Surrogate-model predictions

With ML-HSE06, we obtain for the nearest-neighbour configuration of Sc on the Al sublattice and one Fe atom in place of a host Al atom in wurtzite AlN (remark: shallow levels aren't counted) a 0/-1 level, VBM-referenced of 3.29 eV.